Surrogate-model predictions

- B35 CoSn (10-10) on a hexagonal Ti (0001) substrate: ML-r2SCAN+rVV10 work of separation 4.19 J m⁻²
- cubic Ir (111) on a tetragonal RuIn$_3$ (101) substrate: ML-r2SCAN+rVV10 (remark: this method failed a lab check: work of separation) work of separation 3.16 J m⁻²
- marcasite-type NiSb$_2$ (101) on an orthorhombic V$_3$B$_4$ (110) substrate: ML-r2SCAN+rVV10 work of separation 2.14 J m⁻²
- Li (110) on top of Ta$_2$O$_5$ (111): ML-r2SCAN+rVV10 (remark: this method failed a lab check: a work of adhesion's change between two substrates) work of separation 1.87 J m⁻²
- I41md NbAs(001) on P6/mmm YCu5(0001): ML-r2SCAN+rVV10 work of separation 3.37 J m⁻²
- Fm-3m Ag(110) on P-3m1 Pr2O2Se(01-11): ML-r2SCAN+rVV10 (remark: this method failed a lab check: work of separation) work of separation 0.84 J m⁻²
- delafossite PtCoO$_2$ (0001) on a tetragonal TiAlN$_2$ (001) [rock salt (100)] substrate: ML-r2SCAN+rVV10 work of separation 5.11 J m⁻²
- tetragonal CuGaS$_2$ (110) on a rhombohedral RbErO$_2$ (10-14) substrate: ML-r2SCAN+rVV10 work of separation 0.78 J m⁻²
- full-Heusler Co$_2$FeAl (110) on a NaCl-type TbAs (100) substrate: ML-r2SCAN+rVV10 work of separation 2.1 J m⁻²
- cubic IrP$_3$ (100) on a tetragonal TmOI (001) substrate: ML-r2SCAN+rVV10 work of separation 0.26 J m⁻²
- cubic TaN (100) on a rutile-type IrO$_2$ (101) substrate: ML-r2SCAN+rVV10 work of separation 4.19 J m⁻²
- cubic ZrRu (100) on an orthorhombic CrB (111) substrate: ML-r2SCAN+rVV10 work of separation 4.48 J m⁻²
- face-centered cubic Pb (100) on a tetragonal TlInTe$_2$ (100) substrate: ML-r2SCAN+rVV10 (remark: this method failed a lab check: work of separation) work of separation 0.44 J m⁻²
- orthorhombic PdGe (111) on an orthorhombic TiSi (001) substrate: ML-r2SCAN+rVV10 work of separation 2.79 J m⁻²
- orthorhombic Pd$_2$B (010) on a full-Heusler Co$_2$FeAl (110) substrate: ML-r2SCAN+rVV10 work of separation 3.43 J m⁻²
- tetragonal TiSb$_2$ (112) on a rhombohedral Ca$_2$Pt$_3$O$_8$ (0001) substrate: ML-r2SCAN+rVV10 (remark: this method failed a lab check: work of separation) work of separation 2.09 J m⁻²
- hexagonal Dy (0001) on a ζ-Fe2N-type W$_2$C (010) substrate: ML-r2SCAN+rVV10 work of separation 4.3 J m⁻²
- cubic BAs (110) on a cubic ZnS (110) substrate: ML-r2SCAN+rVV10 work of separation 0.63 J m⁻²
- rutile-type IrO$_2$ (110) on an orthorhombic TaNi$_3$ (001) substrate: ML-r2SCAN+rVV10 work of separation 3.08 J m⁻²
- hexagonal MgTe (11-20) on a rhombohedral LaAlO$_3$ (11-20) substrate: ML-r2SCAN+rVV10 work of separation 0.88 J m⁻²
- tetragonal Pd$_4$Se (001) on an orthorhombic Ca$_3$VN$_3$ (100) substrate: ML-r2SCAN+rVV10 (remark: this method failed a lab check: work of separation) work of separation 2.02 J m⁻²
- CaCu5-type ThIr$_5$ (10-10) on a cubic RuAl (100) substrate: ML-r2SCAN+rVV10 work of separation 4.88 J m⁻²
- Fm-3m Yb(110) on P31c Si3N4(10-10): ML-r2SCAN+rVV10 (remark: this method failed a lab check: work of separation) work of separation 2.9 J m⁻²
- Cu$_3$Au (111) on top of NbB (010): ML-r2SCAN+rVV10 (remark: this method has passed no lab check, and failed one on pairs that react) work of separation 3.55 J m⁻²
- Pt (001) on top of YB-ended YB$_2$ (11−21): ML-r2SCAN+rVV10 (remark: this method has passed no lab check, and failed one on pairs that react) work of separation 4.65 J m⁻²
- orthorhombic Pd$_2$B (101) on a B2 SmRh (110) substrate: ML-r2SCAN+rVV10 work of separation 2.95 J m⁻²
- rhombohedral CuGaO$_2$ (01-12) on a tetragonal NdOBr (001) substrate: ML-r2SCAN+rVV10 work of separation 0.38 J m⁻²
- tetragonal InBi (102) on a hexagonal Ru (0001) substrate: ML-r2SCAN+rVV10 work of separation 2.43 J m⁻²
- Pm-3n Mo3Ga(100) on Fm-3m HfO2(110): ML-r2SCAN+rVV10 (remark: this method failed a lab check: work of separation) work of separation 1.84 J m⁻²
- tetragonal Hf$_5$Te$_4$ (110) on an inverse perovskite Ti$_3$InN (100) substrate: ML-r2SCAN+rVV10 work of separation 1.62 J m⁻²
- Fm-3m VH2(111) on C2/m Ni3Sn4(100): ML-r2SCAN+rVV10 work of separation 2.33 J m⁻²
- Fm-3m ErAs(100) on Pnma ZrPtGe(101): ML-r2SCAN+rVV10 work of separation 1.9 J m⁻²